Surrogate-model predictions (not simulated directly).

Calculations on Sn₂OF₂ in P4₂/nmc with ML-HSE06 hybrid DFT yield a high-frequency dielectric constant of 4.16.
With ML-r2SCAN+rVV10, we obtain for Cs₆CdPb₈ in Pa3̄ (temperature: 300) a lattice contribution to the thermal conductivity at room temperature (directional average, single isotope per element, r2SCAN + BTE) of 0.240 W/m·K.
Calculations on Zn₁₂Ru₂PtRh₂ in Immm with ML-r2SCAN meta-GGA yield a predicted band gap of 0.00 eV.
Calculations on crystalline Pd3TaN4 on amorphous Al2O3 with 7 O/nm² between them with ML-r2SCAN meta-GGA (remark: a learned potential made the glass) yield a W_sep (unrelaxed) of 2.40 J m⁻².